Surrogate-model predictions

Within ML-estimated r2SCAN+rVV10, NbSe2(0001) (P63/mmc)/YPO4(100) (I41/amd) (remark: this method failed a lab check: work of separation) is found to have a work of separation W_sep of 0.4 J m⁻². Within ML-estimated r2SCAN+rVV10, NbB(010) (Cmcm)/HfN(100) (Fm-3m) is found to have a work of separation W_sep of 5.53 J m⁻². Within ML-estimated r2SCAN+rVV10, P4/mmm CoPt(100) on R-3 NiTiO3(0001) (remark: this method failed a lab check: work of separation) is found to have a work of separation W_sep of 1.48 J m⁻². Fm-3m HfO2(111) on R-3m NaInSe2(01-12) was studied in ML-estimated r2SCAN+rVV10, where its work of separation W_sep equals 0.26 J m⁻². a CuAu(101)/Ti5Si3(10−10) stack was studied in ML-estimated r2SCAN+rVV10 (remark: this method has passed no lab check, and failed one on pairs that react), where its work of separation W_sep equals 3.44 J m⁻². Within ML-estimated r2SCAN+rVV10, P63/mmc Be(10-10) on Pnma NiSi(111) is found to have a work of separation W_sep of 3.34 J m⁻². Within ML-estimated r2SCAN+rVV10, SrRuO3(100) (Pnma)/YB12(110) (Fm-3m) is found to have a work of separation W_sep of 3.31 J m⁻². Within ML-estimated r2SCAN+rVV10, PdHg(101) (P4/mmm)/CdBr2(0001) (P63mc) (remark: this method failed a lab check: work of separation) is found to have a work of separation W_sep of 0.35 J m⁻².